{"compound": "RbF(100) [Fm-3m]/Al₂O₃(0001) [R-3c] heterointerface", "method": "ML-r²SCAN+rVV10 with HSE06 band edges", "valence offset (film less substrate) [eV]": -1.8}
{"compound": "InAs(100) [F-43m]/CuAlS₂(110) [I-42d] heterointerface", "method": "ML-r²SCAN+rVV10 with HSE06 band edges", "valence offset (film less substrate) [eV]": 1.0}
{"compound": "CdCl₂(0001) [R-3m]/MoS₂(0001) [R3m] heterointerface", "method": "ML-r²SCAN+rVV10 with HSE06 band edges", "valence offset (film less substrate) [eV]": -3.1}
{"compound": "MgAl₂Se₄(0001) [R-3m]/MgGeP₂(110) [I-42d] heterointerface", "method": "ML-r²SCAN+rVV10 with HSE06 band edges", "valence offset (film less substrate) [eV]": 0.2}
{"compound": "P42/m PdS(101) on Pnma YF3(010)", "method": "ML-r²SCAN+rVV10 with HSE06 band edges", "valence offset (film less substrate) [eV]": 4.7}
{"compound": "Na₃PaF₈(110) [I4/mmm]/Gd₃GaO₆(110) [Cmc2₁] heterointerface", "method": "ML-r²SCAN+rVV10 with HSE06 band edges", "remark": "4f levels left out", "valence offset (film less substrate) [eV]": -3.2}
{"compound": "RbCl(110) [Fm-3m]/BN(0001) [P6₃/mmc] heterointerface", "method": "ML-r²SCAN+rVV10 with HSE06 band edges", "valence offset (film less substrate) [eV]": -0.3}
{"compound": "KLaO₂(10-14) [R-3m]/HfSe₂(0001) [P-3m1] heterointerface", "method": "ML-r²SCAN+rVV10 with HSE06 band edges", "valence offset (film less substrate) [eV]": -0.1}
{"compound": "CdO(100) [Fm-3m]/CaCN₂(01-12) [R-3m] heterointerface", "method": "ML-r²SCAN+rVV10 with HSE06 band edges", "valence offset (film less substrate) [eV]": -0.5}
{"compound": "CaTe(100) [Fm-3m]/SiO₂(01-11) [P3₂21] heterointerface, lattice match 2", "method": "ML-r²SCAN+rVV10 with HSE06 band edges", "valence offset (film less substrate) [eV]": 3.9}
{"compound": "In₂S₃(001) [I4₁/amd]/SnF₃(100) [Fm-3m] heterointerface", "method": "ML-r²SCAN+rVV10 with HSE06 band edges", "valence offset (film less substrate) [eV]": 1.1}
{"compound": "Fm-3m LiI(100) on P63/mmc YCuO2(10-10)", "method": "ML-r²SCAN+rVV10 with HSE06 band edges", "valence offset (film less substrate) [eV]": 0.0}
{"compound": "Cu₂HgSiTe₄(001) [I-42m]/GaGeTe(0001) [R-3m] heterointerface", "method": "ML-r²SCAN+rVV10 with HSE06 band edges", "valence offset (film less substrate) [eV]": 0.2}
{"compound": "Fd-3m Si(110) on C2/m In2Ge2O7(010), fit 2", "method": "ML-r²SCAN+rVV10 with HSE06 band edges", "valence offset (film less substrate) [eV]": 3.4}
{"compound": "ZnF₂(100) [P4₂/mnm]/BeS(110) [F-43m] heterointerface, lattice match 2", "method": "ML-r²SCAN+rVV10 with HSE06 band edges", "valence offset (film less substrate) [eV]": -3.6}
{"compound": "Pmc21 AlGaN2(100) [wurtzite (11-20)] on I-42d ZnGeP2(100)", "method": "ML-r²SCAN+rVV10 with HSE06 band edges", "valence offset (film less substrate) [eV]": -1.7}
{"compound": "AgLaOS(001) [P4/nmm]/MgTi₂O₅(001) [Cmcm] heterointerface", "method": "ML-r²SCAN+rVV10 with HSE06 band edges", "valence offset (film less substrate) [eV]": 2.1}
{"compound": "GeSe(100) [Pnma]/Ta₃N₅(001) [Cmcm] heterointerface", "method": "ML-r²SCAN+rVV10 with HSE06 band edges", "valence offset (film less substrate) [eV]": 1.0}
{"compound": "Ca₄Bi₂O(001) [I4/mmm]/GeSb₂Te₄(0001) [R-3m] heterointerface", "method": "ML-r²SCAN+rVV10 with HSE06 band edges", "valence offset (film less substrate) [eV]": 0.7}
{"compound": "Pnma Sb2S3(100) on Pm-3m CsHgF3(100)", "method": "ML-r²SCAN+rVV10 with HSE06 band edges", "valence offset (film less substrate) [eV]": 1.1}
{"compound": "BaCu₂O₂(001) [I4₁/amd]/CaHI(001) [P4/nmm] heterointerface", "method": "ML-r²SCAN+rVV10 with HSE06 band edges", "valence offset (film less substrate) [eV]": 2.6}
{"compound": "P21/c Bi2O3(010) on Pnma GeSe(100)", "method": "ML-r²SCAN+rVV10 with HSE06 band edges", "valence offset (film less substrate) [eV]": -1.8}
{"compound": "BaWO₄(001) [I4₁/a]/Te(10-10) [P3₁21] heterointerface, lattice match 2", "method": "ML-r²SCAN+rVV10 with HSE06 band edges", "valence offset (film less substrate) [eV]": -3.3}
{"compound": "CaMg₂As₂(10-11) [P-3m1]/ZrSe₂(0001) [P-3m1] heterointerface", "method": "ML-r²SCAN+rVV10 with HSE06 band edges", "valence offset (film less substrate) [eV]": 0.6}
{"compound": "Cu₃TaS₄(100) [P-43m]/InN(10-10) [P6₃mc] heterointerface", "method": "ML-r²SCAN+rVV10 with HSE06 band edges", "valence offset (film less substrate) [eV]": -0.2}
{"compound": "ZnF₂(100) [P4₂/mnm]/ZnGeO₃(0001) [R-3] heterointerface", "method": "ML-r²SCAN+rVV10 with HSE06 band edges", "valence offset (film less substrate) [eV]": -2.6}
{"compound": "Ca₂GeO₄(100) [Pnma]/Y₂O₃(110) [Ia-3] heterointerface, lattice match 2", "method": "ML-r²SCAN+rVV10 with HSE06 band edges", "valence offset (film less substrate) [eV]": -0.4}
{"compound": "WS₂(0001) [P6₃/mmc]/Sr₂In₂O₅(100) [Ima2] heterointerface", "method": "ML-r²SCAN+rVV10 with HSE06 band edges", "valence offset (film less substrate) [eV]": -0.1}
{"compound": "SrF₂(110) [Fm-3m]/ZnIn₂Te₄(100) [I-4] heterointerface", "method": "ML-r²SCAN+rVV10 with HSE06 band edges", "valence offset (film less substrate) [eV]": -2.9}
{"compound": "LiI(100) [Fm-3m]/Y₂Ge₂O₇(001) [P4₃2₁2] heterointerface", "method": "ML-r²SCAN+rVV10 with HSE06 band edges", "valence offset (film less substrate) [eV]": 2.7}
{"compound": "Immm Sr2PdO3(001) on Pnma BaH2(001), fit 2", "method": "ML-r²SCAN+rVV10 with HSE06 band edges", "valence offset (film less substrate) [eV]": 0.2}
{"compound": "I4/mmm Na2HgO2(001) on F-43m BeSe(110)", "method": "ML-r²SCAN+rVV10 with HSE06 band edges", "valence offset (film less substrate) [eV]": 1.7}